Estimated by a model fitted to DFT

When the +2 state of W_int in YOF (rhombohedral) is calculated with ML-estimated HSE06, the migration barrier is 1.8 eV.

We ran surrogate r2SCAN on the -6 state of Zn_Ti with a neighbouring V_Ti in TiO2 (rutile) and found that its energy barrier for diffusion (excluding formation) is 1.53 eV.

When the Pt interstitial with charge 0 in MgO (space group Fm-3m) (rock-salt) is calculated with ML-predicted HSE06, the kinetic barrier to long-range diffusion is 0.87 eV.

When Li(Zn) diffusing via V(Zn) in the -3 charge state in ZnS (zinc-blende) is calculated with surrogate r2SCAN, the migration barrier is 1.23 eV.

We ran ML-predicted HSE06 on Ge_int carrying total charge -2 in GaP (zinc-blende) and found that its hopping barrier for long-range diffusion is 1.13 eV.

When Re_Hf with a neighbouring V_Hf in charge state -1 in monoclinic HfO2 is calculated with ML-predicted r2SCAN, the activation energy for migration is 3.57 eV.

We ran surrogate HSE06 on Cu_C + V_C complex, q = +1 in 3C-SiC and found that its migration barrier is 4.07 eV.